Estimates for ideal, clean interfaces

crystal & theory & remark & result \\
\hline
film of V2GaC (0001) on LaZn (111) & surrogate r2SCAN+rVV10 & - & work of interfacial separation 3.04 J/m^2 \\
Pbcn W2C(111) on Fm-3m YN(100) & surrogate r2SCAN+rVV10 & this method failed a lab check: work of separation & work of interfacial separation 2.77 J/m^2 \\
Ce (001)–TaC (110) interface & surrogate r2SCAN+rVV10 & this method has passed no lab check, and failed one on pairs that react & work of separation (WoS) 4.5 J/m^2 \\
film of ZrW2 (110) on Y6WO12 (10-11) & surrogate r2SCAN+rVV10 & this method failed a lab check: work of separation & work of interfacial separation 2.25 J/m^2 \\
film of CrB (010) on Ag2ZnSiS4 (010) & surrogate r2SCAN+rVV10 & this method failed a lab check: work of separation & work of interfacial separation 1.9 J/m^2 \\
film of Ca (111) on Hf2S (0001) & surrogate r2SCAN+rVV10 & - & work of interfacial separation 2.55 J/m^2 \\
film of LiAlSi (100) on MgO (100) & surrogate r2SCAN+rVV10 & - & work of interfacial separation 1 J/m^2 \\
Pm-3m CsBr(110) on P4/nmm LaOCl(001) & surrogate r2SCAN+rVV10 & - & work of interfacial separation 0.24 J/m^2 \\
film of PtSn (10-10) on BiFeO3 (11-20) & surrogate r2SCAN+rVV10 & this method failed a lab check: work of separation & work of interfacial separation 1.59 J/m^2 \\
R-3m PtCoO2(01-12) on P21/m HfTe3(001) & surrogate r2SCAN+rVV10 & - & work of interfacial separation 0.89 J/m^2 \\
film of Mo2C (101) on Sr2PdO3 (001) & surrogate r2SCAN+rVV10 & this method failed a lab check: work of separation & work of interfacial separation 1.86 J/m^2 \\
film of HfO2 (010) (Pbca) on HfS3 (001) & surrogate r2SCAN+rVV10 & - & work of interfacial separation 0.28 J/m^2 \\
Ca (001)–YAlO3 (010) interface & surrogate r2SCAN+rVV10 & this method failed a lab check: a work of adhesion's change between two substrates & work of separation (WoS) 2.68 J/m^2 \\
film of PtGe2 (110) on ZrB2 (11-20) & surrogate r2SCAN+rVV10 & - & work of interfacial separation 2.72 J/m^2 \\
I-42m Zr3GeO8(103) on C2/c LiTa3O8(010) & surrogate r2SCAN+rVV10 & - & work of interfacial separation 1.61 J/m^2 \\
Fd-3m LaRu2(111) on P63/mmc La(0001) & surrogate r2SCAN+rVV10 & - & work of interfacial separation 2.5 J/m^2 \\